| Compound | Space group | Functional | Remark | Result |
|---|---|---|---|---|
| TiBeCs2S4 | Fddd | ML-r2SCAN+U and HSE06 | - | low-frequency dielectric constant 6.9 |
| LiBr(100)/KDyS2(10-11) heterostructure | - | ML-r2SCAN+rVV10 with HSE06 band edges | 4f levels left out | VBM of LiBr relative to KDyS2 -1.31 eV |
| C2H8Ag2ClN5O3Te2 | P-1 | ML-r2SCAN+rVV10 | - | m_h 2.48 m0 |
| Si-La-Mg-O glass (cation ratio Si:La:Mg = 91:5:4) | - | an ML model of a learned potential | - | mass per unit volume 2.39 g/cm3 |